Approximate values from a learned model for known or invented materials (not first-principles results).

ZnHf4P6O24 (#148) | ML-hybrid DFT (HSE06) | electronic permittivity 2.76
MgBiGdSe4 (#10) | ML-GW (G0W0@r2SCAN) | estimated band gap 2.11 eV
Zr2Ir3Pt3 (P63/mmc) | ML-r2SCAN, from the Fermi surface | mean plasma frequency 3.99 eV
BaMnPO4F2 (#14) | ML-r2SCAN+U | electron effective mass 10.3 m_e
C30H24NiN4O14 (#2) | ML-r2SCAN+rVV10 | formation energy -0.39 eV/atom
amorphous SiO2/HfO2 interface modified by an oxide layer of 50 at.% V and 50 at.% Yb on a cation basis | ML-DFT (r2SCAN) (remark: a learned potential made the glass; this method failed a lab check; the HfO2 is largely crystalline) | threshold shift -0.117 V
MoW4Mg5Sr10O30 (#2) | ML-DFT (r2SCAN) | shear modulus 80 GPa
Ir4In8LaSr17 (#12) | ML-DFT (r2SCAN) | plasma frequency 1.56 eV